Predictions of a model fitted to DFT for materials that may not exist

NiMg3Ir4La2 in P-4m2, No. 115 | ML-DFT (r2SCAN) | ρ × λ (best axis): 21.5 ×10⁻¹⁶ Ω m²
Au2SiO3 in C2/c, No. 15 | ML-DFT (r2SCAN) | electron polaron mass: 0.93 m_e
Mn3SbSe3 in P6_3/m, No. 176 | ML-r²SCAN+rVV10 | estimated electronic band gap Eg with SOC included: 0.17 eV
PtNiTe2 in R3m, No. 160 | ML-r²SCAN+rVV10 | volume per atom: 21.6 Å³/atom
TiPN3 in P2_1, No. 4 | ML-DFT (r2SCAN) | highest thickness coupling coefficient k_t²: 2.32 %
NiV in P4/mmm, No. 123 | ML-DFT (r2SCAN) | d ln M/d ln V: 7.23
C26H36Cd2P2Au6 in P-1 | ML-r²SCAN+rVV10 shifted to the HSE06 gap | threshold energy for direct absorption of 1 per micrometer: 3.42 eV
Ca5OTe4 in I4, No. 79 | ML-r²SCAN+rVV10 shifted to the HSE06 gap | long-wavelength refractive-index anisotropy: 0.030